These calculated values have been blurred a little, so none is exact

Si, C_Si-Crᵢ complex / approximate DFT-HSE06 / E_bind (> 0 is attractive) for n-type limit, E_F = E_c: 0.09 eV
AlAs, C_As-V_Al complex / approximate DFT-HSE06 (remark: C_As–v_Al can rearrange into a lower defect; v_Al can rearrange into a lower defect) / E_bind (> 0 is attractive) for C_As¹⁻ + V_Al¹⁻ → (C_As–V_Al)²⁻: -0.7 eV